These calculated values have been blurred a little, so none is exact

With approximate HSE06, we obtain for a nearest-neighbor pair of Se replacing a S atom and Nb substituting for Mo in bulk 2H-MoS2 an energy released by the reaction Nb_Mo(-1) + Se_S(0) → Nb_Mo–Se_S(-1) of 0.09 eV.
With approximate HSE06, we obtain for N on O's site next to Si on Hf's site in monoclinic HfO2 a neutral binding energy of 1.08 eV.